Task: estimate the ML-r2SCAN+rVV10 with HSE06 band edges result for the 1L MoSSe (S side down)/In (001) interface (remark: this method failed a lab check).
Answer: n-type Schottky barrier 0.3 eV

Task: estimate the ML-r²SCAN result for Ag3Au11 (space group Immm).
Answer: estimated E_gap 0.0 eV

Q: What does ML-r2SCAN+U give for Al1 Cu2 Eu1 O7 Sr2 (space group Ima2)?
A: The estimated E_gap is 0.5 eV.

Q: What does ML-evGW0 give for BeSiP2 (space group Pmc21)?
A: The estimated E_gap is 2.0 eV.

Q: What does ML-r²SCAN give for the InP (110)–Tm interface?
A: The specific interface energy γ_i is -3.7 J/m2.

Q: What does ML-r²SCAN give for the (101̄0) facet of Ge4 Hf1 Se1 Zn2 (space group P6̄2m)?
A: The WF is 4.5 eV.

Q: What does ML-r²SCAN give for S4 Sb1 Sc1 (space group P2₁/c)?
A: The estimated E_gap is 0.8 eV.

Task: estimate the ML-RPBE result for the (100) surface of NiCu3Ga4Al4 (space group C2).
Answer: sulfur adsorption energy calculated with the RPBE functional -1.3 eV

Q: What does ML-r2SCAN+rVV10 give for As1 N1 Sb2 (space group Cmc2₁)?
A: The estimated E_gap is 0.1 eV.

Q: What does ML-r²SCAN give for the InGaP₂ (001)–ScNi₂ interface?
A: The specific interface energy γ_i is -0.4 J/m2.

Q: What does ML-r2SCAN+rVV10 give for amorphous Zn85Sn9W6 oxide (remark: a learned potential made the glass)?
A: The formation energy per atom is -1.7 eV per atom.

Q: What does ML-r2SCAN+rVV10 with HSE06 band edges give for a tetragonal Sn (110) contact on trigonal BaZnO₂ (0001) (remark: this method failed a lab check)?
A: The n-type Schottky barrier is 1.2 eV.

Task: estimate the ML-r²SCAN result for a neutral vacant Ca site in Ca1 Pb2 Pd1 (space group Cmcm) (in the calcium-rich limit).
Answer: E_form 2.2 eV

Q: What does ML-r2SCAN+U and HSE06 give for Sr2MgNi3P6O21 (space group Cm)?
A: The high-frequency dielectric constant is 2.8.

Task: estimate the ML-r²SCAN result for N2 Sn1 Y3 (space group P6₃/mmc).
Answer: modulus of rigidity 78 GPa

Q: What does ML-HSE06 give for a P self-interstitial in Ca1 Mg1 P4 Si1 Sn1 (space group Pc) (remark: further charges may be stable)?
A: The trap level E_t − E_v (0/-) is 1.3 eV.